Estimated by a model fitted to DFT

* P-421c Pd4Se(100) on Pm-3m LuMg(110): ML-estimated r2SCAN+rVV10 work per unit area to separate the interface into two free surfaces 4.5 J/m2
* ZnAs (010) (Pbca) on a Sm2O2S (01-11) (P-3m1) substrate: ML-estimated r2SCAN+rVV10 work per unit area to separate the interface into two free surfaces 0.6 J/m2
* HgPo (100) (Fm-3m) on a RuO2 (110) (P42/mnm) substrate: ML-estimated r2SCAN+rVV10 work per unit area to separate the interface into two free surfaces 1.3 J/m2
* In(101) on PbF2(111) (fluorite structure): ML-estimated r2SCAN+rVV10 (remark: this method failed a lab check: a work of adhesion's change between two substrates) reversible work per unit area to separate the interface into two free surfaces 0.5 J/m2
* Pt2Si3 (0001) (P63/mmc) on a CaZn2P2 (0001) (P-3m1) substrate: ML-estimated r2SCAN+rVV10 (remark: this method failed a lab check: work of separation) work per unit area to separate the interface into two free surfaces 1.9 J/m2
* Ag (110) (Fm-3m) on an YB4 (110) (P4/mbm) substrate: ML-estimated r2SCAN+rVV10 work per unit area to separate the interface into two free surfaces 2.5 J/m2
* P4/mbm RbAlF4(100) on Pnma Ca2Sn(100): ML-estimated r2SCAN+rVV10 work per unit area to separate the interface into two free surfaces 0.7 J/m2
* W (100) (Pm-3n) on a Nb4O5 (100) (P42/nmc) substrate: ML-estimated r2SCAN+rVV10 work per unit area to separate the interface into two free surfaces 4.7 J/m2
* K2Te (110) (Fm-3m) on a TlBr (100) (Pm-3m) substrate: ML-estimated r2SCAN+rVV10 work per unit area to separate the interface into two free surfaces 0.3 J/m2
* HfRu (111) (Pm-3m) on a Ni2Ge (100) (Pnma) substrate: ML-estimated r2SCAN+rVV10 work per unit area to separate the interface into two free surfaces 4.2 J/m2
* LaPt2 (100) (Fd-3m) on a MgAs4 (100) (P41212) substrate: ML-estimated r2SCAN+rVV10 (remark: this method failed a lab check: work of separation) work per unit area to separate the interface into two free surfaces 2.4 J/m2
* PtSn (10-10) (P63/mmc) on an In (110) (I4/mmm) substrate: ML-estimated r2SCAN+rVV10 work per unit area to separate the interface into two free surfaces 1.6 J/m2
* Be (0001) (P63/mmc) on a BeS (111)B (F-43m) substrate: ML-estimated r2SCAN+rVV10 (remark: this method failed a lab check: work of separation) work per unit area to separate the interface into two free surfaces 0.7 J/m2
* Pm-3m TlCl(110) on Fm-3m CaTe(100): ML-estimated r2SCAN+rVV10 work per unit area to separate the interface into two free surfaces 0.6 J/m2
* InBi (102) (P4/nmm) on an AlN (11-20) (P63mc) substrate: ML-estimated r2SCAN+rVV10 (remark: this method failed a lab check: work of separation) work per unit area to separate the interface into two free surfaces 0.7 J/m2
* NbSb2 (10-1) (C2/m) on a Nd (0001) (P63/mmc) substrate: ML-estimated r2SCAN+rVV10 work per unit area to separate the interface into two free surfaces 2.1 J/m2